Formula, Functional, Remark, eWF [eV]
"Ca3Ta gate electrode on amorphous HfO2, with 2 interfacial O atoms per nm²", ML-r²SCAN, a learned potential made the glass; this method failed a lab check, 3.28
largely disordered Ir3La gate electrode on amorphous Al2O3, ML-r²SCAN, a learned potential made the glass; this method failed a lab check, 3.86
crystalline HfSrN2 gate electrode on amorphous HfSiO4, ML-r²SCAN, a learned potential made the glass; this method failed a lab check, 3.92
crystalline CdTa gate electrode on amorphous HfO2, ML-r²SCAN, a learned potential made the glass; this method failed a lab check, 3.69
largely disordered Ga gate electrode on amorphous HfO2, ML-r²SCAN, a learned potential made the glass; this method failed a lab check, 3.92
"crystalline HfTiC2 gate electrode on amorphous Al2O3, with 7 interfacial O atoms per nm²", ML-r²SCAN, a learned potential made the glass; this method failed a lab check, 4.19
PtTa gate electrode on amorphous HfO2, ML-r²SCAN, a learned potential made the glass; this method failed a lab check, 4.03
IrSb gate electrode on amorphous ZrO2, ML-r²SCAN, a learned potential made the glass; this method failed a lab check, 4.69
Mg3Sr gate electrode on amorphous SiO2, ML-r²SCAN, a learned potential made the glass; this method failed a lab check, 2.99
largely disordered Ta3Ca gate electrode on amorphous Al2O3, ML-r²SCAN, a learned potential made the glass; this method failed a lab check, 3.38
crystalline PtW on amorphous Al2O3, ML-r²SCAN, a learned potential made the glass; this method failed a lab check, 4.87
"crystalline MoTiN2 gate electrode on amorphous HfO2, with 2 interfacial O atoms per nm²", ML-r²SCAN, a learned potential made the glass; this method failed a lab check, 4.58
crystalline Mo3WC4 gate electrode on amorphous Al2O3, ML-r²SCAN, a learned potential made the glass; this method failed a lab check, 4.23
Sr3Fe gate electrode on amorphous HfO2, ML-r²SCAN, a learned potential made the glass; this method failed a lab check, 3.24
crystalline Hf3TiC4 on amorphous Al2O3, ML-r²SCAN, a learned potential made the glass; this method failed a lab check, 4.65
BeSn on amorphous SiO2, ML-r²SCAN, a learned potential made the glass; this method failed a lab check, 4.07
"Au3Ta gate electrode on amorphous ZrO2, with 7 interfacial O atoms per nm²", ML-r²SCAN, a learned potential made the glass; this method failed a lab check, 5.16
BePt gate electrode on amorphous ZrO2, ML-r²SCAN, a learned potential made the glass; this method failed a lab check, 4.16
"crystalline Zr3Al gate electrode on amorphous HfO2, with 4.5 interfacial O atoms per nm²", ML-r²SCAN, a learned potential made the glass; this method failed a lab check, 3.59
"Ag3Sc gate electrode on amorphous HfO2, with 2 interfacial O atoms per nm²", ML-r²SCAN, a learned potential made the glass; this method failed a lab check, 3.81
BaZr gate electrode on amorphous SiO2, ML-r²SCAN, a learned potential made the glass; this method failed a lab check, 2.80
"ScSb gate electrode on amorphous HfSiO4, with 4.5 interfacial O atoms per nm²", ML-r²SCAN, a learned potential made the glass; this method failed a lab check, 4.12
crystalline Zr3NbN4 gate electrode on amorphous HfSiO4, ML-r²SCAN, a learned potential made the glass; this method failed a lab check, 3.71
crystalline Hf3YC4 on amorphous ZrO2, ML-r²SCAN, a learned potential made the glass; this method failed a lab check, 3.64